Estimates from a network trained on simulations for possibly hypothetical materials (not simulated directly)

formula, space group, system, theory, remark, result
PSSe₇SnY₃, Pnma, -, ML-r²SCAN+rVV10, -, modulus of elasticity in shear 23.5 GPa
La4SnTe2Se, P2/m, (100) surface, ML-r²SCAN+rVV10, -, specific surface energy 0.81 J/m^2
trigonal Se(101̄0)/half-Heusler HoNiSb(100) junction, -, -, ML-r²SCAN+rVV10, this method failed a lab check, ideal work of separation (W_sep) 1.88 J/m^2
amorphous Sb78La22 oxide, -, -, ML-r2SCAN meta-GGA, a learned potential made the glass, formation energy per atom (ΔEf) -2.13 eV/atom
non-crystalline (SrO)₀.₅₅₆(La₂O₃)₀.₁₃₆(HfO₂)₀.₂₁(Nb₂O₅)₀.₀₉₉, -, -, ML-r²SCAN+rVV10, a learned potential made the glass, density 5.68 g/cm^3
BrF₄Fr₅, P1, -, ML-r²SCAN+rVV10, -, average electron effective mass 0.39 m_e
CuGa₄Li₃S₈, P4̄, -, ML-r2SCAN meta-GGA, -, average electron effective mass 0.32 m_e
bilayer MgBi2Te4, -, -, ML-r²SCAN+rVV10, this method failed a lab check, work of adhesion (Wad) 0.290 J/m^2
O₉SrTi₄, P321, -, ML-r2SCAN meta-GGA, -, bulk modulus B 136 GPa
BiMgInBr6, P-1, -, ML-HSE06 hybrid DFT, -, estimated Eg 2.77 eV
BeF₅Sc, Immm, -, ML-r2SCAN meta-GGA, -, effective mass of a hole (m*h) 4.6 m_e
P-3m1 MgCl2(0001) on P4/nmm CrCuOTe(101), -, -, ML-r²SCAN+rVV10 with HSE06 band edges, -, valence band lineup (film measured from the substrate) -4.91 eV
"In₀.₇₅Al₀.₂₅As₀.₃₁₂₅P₀.₁₂₅Sb₀.₅₆₂₅/Zn₀.₂₅Mg₀.₇₅Se₀.₀₆₂₅Te₀.₉₃₇₅ heterostructure, strained to MgSe₀.₁₈₇₅Te₀.₈₁₂₅ (110)", -, -, ML-HSE06+SOC, this method failed a lab check, valence band lineup (first layer measured from the second layer) 1.10 eV
Sn9Ge2CS18, P21/m, -, ML-HSE06 hybrid DFT, -, estimated Eg 0.95 eV
La₃P₄Y, P2/c, -, ML-r²SCAN+rVV10, -, free-carrier plasma frequency 0.51 eV
Al₁₆MgSe₂₉Sn₇Te₃, I4/m, -, ML-r2SCAN meta-GGA, -, average electron effective mass 0.89 m_e
non-crystalline (B₂O₃)₀.₇₅(Ga₂O₃)₀.₂₁(Bi₂O₃)₀.₀₄, -, -, ML-r²SCAN with HSE06's shift, a learned potential made the glass; this method failed a lab check, estimated Tauc gap 5.70 eV
amorphous N71B23H6 at 1.862 g/cm³, -, -, ML-r²SCAN+rVV10, a learned potential made the glass, E-modulus 98 GPa
TmPdZn, P-62m, -, ML-r2SCAN meta-GGA, -, room-temperature resistivity 46.0 uOhm cm
stack of two SiTe monolayers, -, -, ML-r²SCAN+rVV10, this method failed a lab check, work of adhesion (Wad) 0.300 J/m^2
La₂Pt₈Si, Amm2, -, ML-r2SCAN meta-GGA, -, estimated Eg 0.00 eV
non-crystalline Sc₀.₄₅Si₀.₃₇La₀.₁₈O₀.₉₁₄N₀.₅₁₄, -, -, an ML model of a learned potential, -, density 4.11 g/cm^3
Mn, Im-3m, dilute Sn solute, ML-r2SCAN meta-GGA, -, dissolution energy from the elemental solute 0.02 eV
Se2S, P21/c, "S migration by the vacancy mechanism, charge: -2, path: the easiest", ML-r²SCAN on a learned potential's paths, -, migration energy 0.77 eV
Al0.8125Ga0.1875P/AlAs0.3125Sb0.6875 on InAs(001), -, -, ML-HSE06+SOC, this method failed a lab check, conduction band lineup (second layer measured from the first layer) 0.75 eV
PdSc6Rh12, R-3, -, ML-r2SCAN meta-GGA, -, free-carrier plasma frequency 2.88 eV
CsK₂O₈V₂Y, P3̄m1, -, ML-r2SCAN meta-GGA, -, average electron effective mass 1.65 m_e
MnSi–GaP(001) interface, -, -, ML-r²SCAN with HSE06 band edges, this method failed a lab check, electron barrier height 1.20 eV
β-Ga2O3/β-AlGaO3 on β-Al0.75In0.5Ga0.75O3(−201), -, -, an ML model of a dielectric-dependent hybrid+SOC, this method failed a lab check, valence band lineup (first layer measured from the second layer) 0.16 eV
ordered YMg₀.₅Cd₁.₅AsSe₂, Cm, "V_Se⁰, Se-rich growth conditions", ML-r²SCAN+rVV10, -, E_form 3.58 eV
ordered HfZr₀.₅Ti₀.₅ScPt, P2/m, -, ML-r2SCAN meta-GGA, -, free-carrier plasma frequency 2.38 eV
ZnAs, P-1, -, ML-r2SCAN meta-GGA, -, enthalpy of formation -0.17 eV/atom